Calculated results with some random noise added

formula; case; functional; remark; binding energy (positive if they attract) (C_O(-2) + W_Hf(-1) → C_O–W_Hf(-3)) [eV]
baddeleyite-type HfO2; C on O's site next to W on Hf's site; approximate HSE06; C_O–W_Hf can rearrange into a lower defect; -0.2